Estimated by a model fitted to DFT

ML-predicted r2SCAN+rVV10 predicts that orthorhombic Rh2O3 (010) with a monoclinic Cu6Sn5 (001) overlayer (remark: this method failed a lab check: work of separation) has a work of separation (WoS) of 2.24 J m⁻².